A fitted model's guesses for materials that may not exist

Q: What does ML-DFT-HSE06 give for a Co substitutional on Mg (Co_Mg) in ordered Mg0.5Cd1.5GeP4 (space group P3c1) (remark: further charges may be stable)?
A: The (1-/0) level relative to the valence band maximum is 0.91 eV.

Q: What does ML-DFT-HSE06 give for an Al substitutional on Ge (Al_Ge) in Ba2GeO4 (space group P2_1/c) (remark: further charges may be stable)?
A: The (1-/0) level relative to the valence band maximum is 1.19 eV.

Task: estimate the ML-DFT-HSE06 result for a N substitutional on Ge (N_Ge) in ordered Ge0.3125Si0.6875 (space group Cm) (remark: further charges may be stable).
Answer: (1-/0) level relative to the valence band maximum 0.70 eV

Q: What does ML-DFT-HSE06 give for a F substitutional on S (F_S) in InMg2CuS4 (space group I-42m) (remark: further charges may be stable)?
A: The (1-/0) level relative to the valence band maximum is 1.83 eV.

Q: What does ML-r2SCAN with HSE06 band edges give for a C monovacancy (V_C) in NaBC (space group P6_3/mmc) (remark: further charges may be stable)?
A: The (1-/0) level relative to the valence band maximum is 1.37 eV.

Task: estimate the ML-r2SCAN+rVV10 with HSE06 band edges result for a Mn substitutional on Mo (Mn_Mo) in MoSeS (space group P-6m2) (remark: further charges may be stable).
Answer: (1-/0) level relative to the valence band maximum 0.85 eV

Q: What does ML-r2SCAN with HSE06 band edges give for a Sr-on-La antisite defect (Sr_La) in ZnLa2SrO5 (space group I4/mcm) (remark: further charges may be stable)?
A: The (1-/0) level relative to the valence band maximum is 0.61 eV.

Q: What does ML-r2SCAN with HSE06 band edges give for an In-on-Ti antisite defect (In_Ti) in TiIn2O5 (space group Pnma) (remark: further charges may be stable)?
A: The (1-/0) level relative to the valence band maximum is 1.12 eV.